Machine-learning estimates, not calculations

{"formula": "SiC", "case": "K_Si bound to a nearest-neighbour Si vacancy, q = +1, 3C", "xc": "estimated r2SCAN", "migration energy [eV]": 5.31}